Compound	Symmetry	Case	Method	Remark	Result
Fe<sub>4</sub>O<sub>3</sub>(PO<sub>4</sub>)<sub>2</sub>	P-1	(10-2)-oriented surface	ML-r2SCAN+U	-	surface energy 0.68 J/m²
TcTe<sub>3</sub>F (2L)	-	-	ML-r2SCAN+rVV10	this method failed a lab check	separation energy per unit area 0.330 J/m²
In(001)–h-BN monolayer interface	-	-	ML-r2SCAN+rVV10 with HSE06 band edges	this method failed a lab check	electron injection barrier 2.61 eV
amorphous PInO4 on GaN	-	-	ML-r2SCAN with hybrid band edges	a learned potential made the glass; this method failed a lab check	conduction band offset (barrier for electrons) 0.90 eV
MgHf<sub>2</sub>PN<sub>4</sub>	R-3m	(10-17)-oriented surface	ML-DFT-r2SCAN	-	surface energy 0.90 J/m²
MgSnSe<sub>2</sub>	P2<sub>1</sub>/c	(100)-oriented surface	ML-r2SCAN+rVV10	-	E<sub>vac</sub> − E<sub>VBM</sub> 5.14 eV
KSnAs(10-10) on an AlGaAs<sub>2</sub>(112) [zincblende (110)] substrate, coincidence cell 2	-	-	ML-r2SCAN+rVV10	this method failed a lab check	work of separation per unit area 0.53 J/m²
Ru<sub>2</sub>GaAl(AsO<sub>4</sub>)<sub>4</sub>	P-1	-	ML-DFT-HSE06	-	shear modulus μ 68 GPa
NiPdF<sub>4</sub>	P-1	(001)-oriented surface, from the bulk band edges	ML-DFT-HSE06	-	E<sub>vac</sub> − E<sub>VBM</sub> 7.95 eV
Th<sub>2</sub>Sc	I4/mcm	(211)-oriented surface	ML-DFT-r2SCAN	-	surface energy 1.18 J/m²
ScAs on top of Si(111)	-	-	ML-r2SCAN with HSE06 band edges	this method failed a lab check	electron injection barrier 0.30 eV
YBi2BO6	R3	at 300 K	ML-r2SCAN+U	-	isotopically pure lattice thermal conductivity 1.55 W/mK